# ML estimates for known or invented materials

Calculations on K2SrNi(NO2)6 in Fm-3, No. 202 with ML-r²SCAN+U and HSE06 yield an ε_∞ of 2.53.

With ML-DFT (r2SCAN), we obtain for ordered BiTa0.1Nb0.9O4 in C2, No. 5 an ε_∞ of 5.83.

With ML-DFT (r2SCAN), we obtain for BiGa3(BO3)4 in Cm, No. 8 a high-frequency dielectric constant ε_∞ (r2SCAN) of 3.65.

Calculations on Li2Ge4S9 in Imm2, No. 44 with ML-r²SCAN and r²SCAN+rVV10 yield an ε_∞ of 5.05.

With ML-DFT (r2SCAN), we obtain for Pb4In4O11 in P1, No. 1 a high-frequency dielectric constant ε_∞ (r2SCAN) of 5.80.

With ML-hybrid DFT (HSE06), we obtain for CaCo2V2O8 in C2/m, No. 12 an ε_∞ of 4.09.

Calculations on MgSb2F12 in C2, No. 5 with ML-DFT (r2SCAN) yield an ε_∞ of 2.08.

With ML-r²SCANh, we obtain for Sr2Nb2O7 in Cmcm an ε_∞ of 4.30.

With ML-hybrid DFT (HSE06), we obtain for ordered KRb0.5Na0.5PS3 in P-1, No. 2 an ε_∞ of 3.42.

With ML-DFT (r2SCAN), we obtain for Na2Sn2B3SbS9 in P3, No. 143 a high-frequency dielectric constant ε_∞ (r2SCAN) of 6.16.

With ML-DFT (r2SCAN), we obtain for Tb4Nd2Sc2O13 in Cm a high-frequency dielectric constant ε_∞ (r2SCAN) of 4.31.

Calculations on TaNbO5 in Pmmn, No. 59 with ML-DFT (r2SCAN) yield a high-frequency dielectric constant ε_∞ (r2SCAN) of 4.56.

Calculations on Mn17V14O43 in Pmmm with ML-hybrid DFT (HSE06) yield an ε_∞ of 5.25.

Calculations on Fr3K3Se2ClF in P21, No. 4 with ML-r²SCAN and r²SCAN+rVV10 yield an ε_∞ of 3.24.

Calculations on Li5PuO5 in C2/m with ML-HSE06, on the structure from r²SCAN+U yield a high-frequency dielectric constant (HSE06) of 3.53.

Calculations on C2H8NNaO6P2 in P-1, No. 2 with ML-hybrid DFT (HSE06) yield an ε_∞ of 2.38.

Calculations on Ca3MnAs3 in Cmcm, No. 63 with ML-HSE06, on the structure from r²SCAN yield a high-frequency dielectric constant (HSE06) of 10.2.

With ML-r²SCAN and r²SCAN+rVV10, we obtain for ordered CaHg2Te1.5Se4.5Pd3 in P-3m1, No. 164 an ε_∞ of 14.3.

Calculations on K3ErTaNbO8 in I-4m2, No. 119 with ML-hybrid DFT (HSE06) yield an ε_∞ of 3.70.

With ML-hybrid DFT (HSE06), we obtain for FrReO4 in Pnma, No. 62 an ε_∞ of 2.54.

With ML-HSEsol, we obtain for Cu2Br2Te3S in P1, No. 1 an ε_∞ of 8.6.

With ML-DFT (r2SCAN), we obtain for Ca15W3S2O30 in R-3 an ε_∞ of 3.56.

Calculations on AlSi3C3N in P3m1, No. 156 with ML-r²SCAN and HSE06 yield an ε_∞ of 5.80.

Calculations on Sr6WO8 in I4/mmm, No. 139 with ML-hybrid DFT (HSE06) yield an ε_∞ of 3.60.